Approximate values from a learned model for materials that may not exist (not simulated directly):

When the (110) surface of LiAl2O2N [Pmc21] is calculated with ML-r²SCAN+rVV10, the ionization potential is 5.17 eV. We ran ML-DFT (r2SCAN) on a (0 1 0)-oriented surface of titanium tin oxide Ti2Sn3O10 [Pca21] and found that its ionization potential is 7.79 eV.